Surrogate-model predictions

Calculations on substitutional Sn on the Al site complexed with the C interstitial (Sn_Al–Cᵢ) in α-Al₂O₃ with ML-estimated HSE06 (remark: shallow levels aren't counted) yield a transition level above valence band (+5/+3) of 1.35 eV.
With ML-predicted HSE06, we obtain for substitutional K on the Hf site complexed with the Cu interstitial (K_Hf–Cuᵢ) in monoclinic HfO₂ (remark: shallow levels aren't counted) a transition level above valence band (+3/+2) of 0.34 eV.
With ML-HSE06, we obtain for substitutional N on the O site complexed with substitutional W on the Ga site (NO–WGa) in monoclinic Ga₂O₃ (remark: shallow levels aren't counted) a transition level above valence band (+1/0) of 2.93 eV.
Calculations on substitutional Y on the Zn site complexed with the Fe interstitial (Y_Zn–Feᵢ) in ZnTe with ML-estimated HSE06 (remark: shallow levels aren't counted) yield a transition level above valence band (+1/-1) of 2.09 eV.